monoclinic RaW₂O₄(PO₄)₂ (space group P2₁/c, #14) was studied in ML-r²SCAN, where its density of states effective mass of holes equals 9.4 m_0. Within ML-r²SCAN, tetragonal HfTiRh₄Zn₂ intermetallic (space group P4/mmm, #123) is found to have a cohesive energy with SOC of 5.22 eV atom⁻¹. Within ML-HSE06, orthorhombic lithium magnesium iron hydride (Li₂Mg₂FeH₈) (space group Pbam, #55) is found to have an optical polarizability of 12.3 Å³ per formula unit. Within ML-r²SCAN, Ir4Zn3Au (space group R3) is found to have a solar absorptance of an opaque sample of 36.0 %.